A fitted model's guesses for known or invented materials (not calculations)

KSb5 in P6/mmm, (20-21) slab by ML-r²SCAN -> γ_surf 0.23 J m-2
Re in P63/mmc, (30-31) surface by ML-r²SCAN -> γ_surf 3.41 J m-2
Li12AsP2Cl9 in P1, (01-1) slab by ML-r²SCAN+rVV10 -> γ_surf 0.32 J m-2
La2RuZnAu2 in P-4m2, (001) slab by ML-r²SCAN -> γ_surf 0.79 J m-2
MgPt2P in Pnma, (100) slab by ML-r²SCAN -> γ_surf 1.05 J m-2
BeCd2F6 in P-6, (10-12) slab by ML-r²SCAN+rVV10 -> γ_surf 0.71 J m-2
Ta8CrSi3Rh6 in P2/m, (101) slab by ML-r²SCAN -> γ_surf 2.51 J m-2
LiTe2O6 in Fmmm, (001) slab by ML-r²SCAN -> γ_surf 0.40 J m-2
AuPt3Pb4 in P-3m1, (11-20) slab by ML-r²SCAN -> γ_surf 0.73 J m-2
Fr2NiSO5 in P42/m, (120) slab by ML-r²SCAN -> γ_surf 0.22 J m-2
Ca2Ir2Sn in Immm, (001) surface by ML-r²SCAN -> γ_surf 0.89 J m-2
Cu3PbB in P63/mmc, (11-22) slab by ML-r²SCAN -> γ_surf 0.89 J m-2
Pd2S3 in C2/m, (001) slab by ML-r²SCAN+rVV10 -> γ_surf 0.31 J m-2
C16H18Cl2N4 in P-1, (100) surface by ML-r²SCAN -> γ_surf 0.04 J m-2
EuMgSr10Te4S8 in P1, (-111) slab by ML-r²SCAN+rVV10 -> γ_surf 0.58 J m-2
DyPaO4 in P4/mmm, (100) surface by ML-r²SCAN -> γ_surf 1.21 J m-2